Machine-learning estimates, not calculations

With ML-estimated r2SCAN, we obtain for vacancy-assisted Te on Ni sites (with V_Ni) in fcc Ni a kinetic barrier to long-range diffusion of 1.36 eV.
Calculations on the interstitial Co atom [+3] in ZnS (F-43m) (zinc-blende) with ML-predicted HSE06 yield a hopping barrier for long-range diffusion of 1.11 eV.
Calculations on vacancy-mediated selenium diffusion in Al2O3 (R-3c) (corundum, on O's site, paired with a vacancy of O, charge +2) with estimated r2SCAN yield a migration barrier of 2.66 eV.
Calculations on W(i)(+3) in HfO2 (P21/c) (monoclinic) with ML-HSE06 yield a long-range migration barrier of 2.9 eV.
With ML-predicted r2SCAN, we obtain for the 0 state of diffusing Ti interstitials in β-Si3N4 a migration enthalpy of 0.54 eV.
Calculations on interstitial vanadium diffusion in AlAs (aluminum arsenide) (net charge 0) with ML-estimated HSE06 yield a migration barrier of 1.43 eV.
Calculations on vacancy-mediated Ni_C (V_C partner) carrying total charge +1 in SiC (3C) with ML-predicted HSE06 yield an activation energy for migration of 5.45 eV.
Calculations on Be interstitial [+2] in fluorite CaF2 with ML-estimated r2SCAN yield an activation energy for migration of 0.97 eV.
Calculations on mobile interstitial Sb [0] in bulk 2H-WSe2 with ML-predicted r2SCAN yield a migration enthalpy of 1.16 eV.
With surrogate HSE06, we obtain for Pd atom at an interstitial site carrying total charge +1 in InGaAs2 (ordered zinc-blende) a diffusion barrier of 0.29 eV.
With surrogate r2SCAN, we obtain for mobile interstitial Re [+2] in SiO2 (P3221) (α-quartz) a rate-limiting migration barrier of 0.99 eV.
With estimated r2SCAN, we obtain for the S interstitial with charge +2 in LaAlO3 (rhombohedral) a migration barrier of 1.51 eV.
Calculations on Ag_i [0] in hexagonal La2O3 with surrogate HSE06 yield a long-range migration barrier of 0.47 eV.
With surrogate r2SCAN, we obtain for mobile interstitial W in the +3 charge state in LiTaO3 (rhombohedral) a rate-limiting migration barrier of 2.42 eV.
Calculations on Pt interstitial with charge 0 in ZrO2 (tetragonal) with surrogate HSE06 yield a migration energy of 1.53 eV.
Calculations on substitutional Ag on the Si sublattice diffusing with a Si vacancy in TiSi2 (Fddd) (C54) with estimated r2SCAN yield a hopping barrier for long-range diffusion of 1.34 eV.
Calculations on Zr(i) in charge state +4 in YF3 (Pnma) (orthorhombic) with ML-estimated r2SCAN yield a migration barrier of 2.34 eV.
With ML-predicted r2SCAN, we obtain for Zr_int, q = +2 in ZnTe (F-43m) (zinc-blende) a migration barrier of 1.42 eV.
With surrogate r2SCAN, we obtain for interstitial nitrogen diffusion in ZnO (P63mc) (wurtzite, charge -1) a migration barrier of 1.56 eV.
Calculations on Te-site F with an adjacent Te vacancy, q = -1 in CdTe (F-43m) (zinc-blende) with ML-HSE06 yield an activation energy for migration of 1.81 eV.
With surrogate HSE06, we obtain for mobile interstitial Re with charge +2 in Ga2O3 (C2/m) (β-phase) an energy barrier for diffusion (excluding formation) of 1.13 eV.
Calculations on La migration by the vacancy mechanism in BAs (F-43m) (zinc-blende, on B's site, paired with a vacancy of B, charge -1) with estimated HSE06 yield an energy barrier for diffusion (excluding formation) of 4.03 eV.
Calculations on interstitial vanadium diffusion in garnet Y3Al5O12 (q=+1) with estimated r²SCAN yield a migration barrier of 0.94 eV.
Calculations on interstitial Mo atoms in the +2 charge state in quartz-type GeO2 with surrogate HSE06 yield a kinetic barrier to long-range diffusion of 1.24 eV.
With ML-predicted r2SCAN, we obtain for mobile interstitial Hf in charge state +2 in anatase TiO2 a long-range migration barrier of 1.66 eV.
Calculations on As atom at an interstitial site in charge state +5 in tetragonal SrTiO3 with ML-estimated r2SCAN yield a hopping barrier for long-range diffusion of 1.84 eV.
With ML-predicted r2SCAN, we obtain for interstitially diffusing O in fcc Al a hopping barrier for long-range diffusion of 0.88 eV.
Calculations on the S interstitial, q = 0 in wurtzite BeO with ML-r2SCAN yield a migration barrier of 1.51 eV.
With ML-r2SCAN, we obtain for Mn on the Ga site paired with a Ga vacancy in the -1 charge state in GaSb (zinc-blende) a migration barrier of 1.53 eV.
Calculations on the Ge interstitial in the +2 charge state in AlN (P63mc) (wurtzite) with estimated r2SCAN yield a kinetic barrier to long-range diffusion of 1.04 eV.
With estimated r2SCAN, we obtain for Fe interstitial in the 0 charge state in C (Fd-3m) (diamond-cubic) a kinetic barrier to long-range diffusion of 1.28 eV.
Calculations on Ru_i carrying total charge +3 in germanium with estimated r2SCAN yield a migration enthalpy of 0.88 eV.